These calculated values have been blurred a little, so none is exact

Formula  System  Theory  Pair binding energy at total charge +1 [eV]
silicon  first-neighbour pair formed by a single Se atom replacing Si and Al at a site normally held by Si  approximate HSE06  1.08